Estimates for ideal, clean interfaces

trigonal Mg4Ta2O9 (0001)/cubic C (111) was studied in ML-estimated r²SCAN+rVV10, where its work of separation equals 0.1 J/m².
Within ML-estimated r²SCAN+rVV10, cubic ZnSe (100)/orthorhombic Rb2Se3 (010) is found to have a work of separation of 0.6 J/m².
orthorhombic BaCu2Se2 (101)/rhombohedral Ba2NF (0001) was studied in ML-estimated r²SCAN+rVV10, where its work of separation equals 1.1 J/m².
Fm-3m VN(100) on Fm-3m BaF2(111) was studied in ML-estimated r²SCAN+rVV10 (remark: this method failed a lab check: work of separation), where its work of separation equals 0.6 J/m².
Within ML-estimated r²SCAN+rVV10, orthorhombic Cu3Sn (100)/hexagonal Tm (10-10) is found to have a work of separation of 2.8 J/m².
delafossite CuCrO2 (1-102)/tetragonal AgGaSe2 (101) was studied in ML-estimated r²SCAN+rVV10, where its work of separation equals 1 J/m².
Within ML-estimated r²SCAN+rVV10, Pm-3m PrCd(111) on P4/nmm PaAs2(001) is found to have a work of separation of 1.8 J/m².
hexagonal Be (0001)/monoclinic Pd7Se2 (001) was studied in ML-estimated r²SCAN+rVV10, where its work of separation equals 3.1 J/m².
the Ce (111)/CaMoO4 (112) interface was studied in ML-estimated r²SCAN+rVV10 (remark: this method failed a lab check: a work of adhesion's change between two substrates), where its work of separation equals 2.1 J/m².
Fm-3m Ca(100) on Pm-3m BaSnO3(100) was studied in ML-estimated r²SCAN+rVV10 (remark: this method failed a lab check: work of separation), where its work of separation equals 3.4 J/m².
cubic V3Ge (111)/trigonal Co2AlSi2 (0001) was studied in ML-estimated r²SCAN+rVV10, where its work of separation equals 4.7 J/m².
Within ML-estimated r²SCAN+rVV10, the Be (0001)/Ta3N5 (110) interface (remark: this method failed its lab check) is found to have a work of separation of 1.6 J/m².
Within ML-estimated r²SCAN+rVV10, cubic CoSi (110)/cubic GaN (100) (remark: this method failed a lab check: work of separation) is found to have a work of separation of 3.8 J/m².
I4/mcm Zr2Ni(110) on Pm-3m MgPd(111) was studied in ML-estimated r²SCAN+rVV10, where its work of separation equals 3.4 J/m².
Within ML-estimated r²SCAN+rVV10, orthorhombic SrGd2O4 (001)/tetragonal MnF2 (100) is found to have a work of separation of 1.3 J/m².
R-3m LiPb(11-20) on Cmcm ZrGe2(021) was studied in ML-estimated r²SCAN+rVV10, where its work of separation equals 1.1 J/m².